Estimates, from a fitted model

Columns: ML-estimated linear thermal expansivity [ppm/°C]; ML-estimated Young's modulus E [GPa]; ML-estimated bulk modulus [GPa]
Ge2ScS: 13.1 121 86
Ga0.62Y0.38N: 5.9 189 152
Nd2Mo3O12: 9.0 73 63
Lu6CdS10: 7.3 78 78
C6H8AuO3: 28.3 16.7 12.0
W2Ge: 7.2 284 273
TiFeSb: 11.6 147 114
La2C1.5125B1.5125: 7.4 122 94
PbLi0.9Rb0.1F2.8O0.1: 25.2 60 47.1
BaLiF2.8Se0.006S0.094 (Pm-3m, #221): 28.1 94 69
BiAsTeO6: 10.6 87 73
Pd1.09Rh0.91: 10.1 236 222
KBaBr3: 35.4 21.4 18.1
neodymium digermanate (Fd-3m, #227): 8.5 268 213
Hf3AgCl13: 21.8 19.8 14.9
MnCu2O4: 9.3 133 132